ML estimates for possibly hypothetical materials (not calculations):

ML-r²SCAN+rVV10 run on CaY2HfAs4 (P2/m) finished: DOS(E_F) = 0.107 per eV per atom
ML-r²SCAN+U shifted to the HSE06 gap run on CaUSi2O7 (C2, #5) finished: Abbe's number = 46.0